Source of all values: a machine-learned model estimating the named method's output, not calculations or measurements. Some random noise has been added.

At the surrogate DFT-r2SCAN level, the work of separation after relaxation for the Ir (001)/RuO₂ (110) junction incorporating 6.4 atoms of C per square nanometre (remark: not checked against measurements) is 1.2 J m-2.
If you need the work of separation (relaxed, with the impurity staying on whichever surface gives the lower energy) for Pt (111) on La-terminated La₂SiO₅ (010) with Mg at 11.3 atoms per nm² between them (remark: this method failed a lab check: a work of adhesion's change between two substrates), surrogate r2SCAN+rVV10 gives about 1.6 J m-2.
For the Cu (111)-on-N-terminated tungsten carbide-structured TaN (10-12) interface carrying 9.7 atoms/nm² of H (remark: not checked against measurements), we find the surrogate DFT-r2SCAN interfacial work of separation (both surfaces relaxed, impurity retained by the one that binds it more strongly) to be about 0.98 J m-2.
In this work, the relaxed work of separation for the Ag (001)/HfC (001) junction incorporating B at a coverage of 0.23 ML (remark: this method has passed no lab check, and failed one on pairs that react) at the surrogate r2SCAN+rVV10 level is 2.00 J m-2.
In the case of the Pt (001)-on-BiOCl (001) interface carrying 7.9e14 Zr atoms per square centimetre (remark: this method failed a lab check: a work of adhesion's change between two substrates), the relaxed work of separation (impurity left on the energetically preferred surface) from surrogate r2SCAN+rVV10 is 1.3 J m-2.
